Output of a DFT surrogate:

According to ML-DFT (r2SCAN), La on top of ZrO₂ (remark: a learned potential made the glass; this method failed a lab check) has an EWF of 3.6 eV.

According to ML-HSE06 + SOC, the In₀.₄₃₇₅Al₀.₅Ga₀.₀₆₂₅As₀.₇₅Sb₀.₂₅/InAs₀.₀₆₂₅P₀.₆₂₅Sb₀.₃₁₂₅ heterojunction on GaSb(001) (remark: this method failed a lab check) has a valence band offset of the first layer with respect to the second layer of -0.1 eV.

At the ML-r2SCAN+rVV10 on a learned potential's paths level, vacancy-mediated Ba self-diffusion in anti-Ruddlesden-Popper Bi₂Ba₄O (ion charge: 2, path: the easiest) shows a migration barrier of 0.8 eV.

According to ML-DFT (r2SCAN), a (110)-oriented surface of KZr₂N₃ (potassium zirconium nitride) [#36] has an ionization potential (IP) of 3.1 eV.

According to ML-r2SCAN+rVV10, Hf₃₇.₂La₂.₄O₂₅.₄N₃₅ glass (remark: a learned potential made the glass) has an energy of formation from the elements of -2.5 eV atom⁻¹.

At the ML-DFT (r2SCAN) level, AgTaWN4 [Pm] shows a ΔEf of -0.5 eV atom⁻¹.

According to ML-r2SCAN+rVV10, quasi-harmonic to first order, BaC2Sb2 [P6/mmm] has a mean linear thermal expansion coefficient at 300 K from r2SCAN of 15 ppm/K.

According to ML-r2SCAN with HSE06's shift, B₄₅.₉O₂₄.₃N₂₉.₇ glass (remark: a learned potential made the glass; this method failed a lab check) has an estimated optical band gap Eg from the Tauc plot of 5.0 eV.

According to ML-DFT (r2SCAN), a film of CaGe₂ on AlGaAs₂(001) has an interfacial energy σ of -0.3 J m⁻².

At the ML-r2SCAN+rVV10 level, germanium-arsenic-antimony-selenium glass (11 at.% Ge, 21 at.% As, 20 at.% Sb and 48 at.% Se) (remark: a learned potential made the glass) shows a Young's modulus (Y) of 20 GPa.

According to ML-hybrid DFT (HSE06), Be2BAsSeS [P3m1] has an estimated E_gap of 2.4 eV.

At the ML-DFT (r2SCAN) level, Pd₄Ni₆Zn₉La₁₃Ra₃ [#143] shows a shear modulus of 14 GPa.

According to ML-DFT (r2SCAN), amorphous SiO2/HfO2 with an oxide layer of 75% Po and 25% Ta (remark: a learned potential made the glass; this method failed a lab check; the HfO2 is largely crystalline) has a ΔVth of -0.86 V.

According to ML-r2SCAN+rVV10, a (110)-oriented surface of Ca₂Ni₂Cu intermetallic [#64] has an electron work function of 2.8 eV.

According to ML-DFT (r2SCAN), Be₅V₁₀Co₆Tc₉ intermetallic [#12] has a shear modulus of 127 GPa.

According to ML-DFT (r2SCAN), a (013)-oriented surface of SmIrGe₂ (samarium iridium germanide) [#71] has an electron work function of 3.9 eV.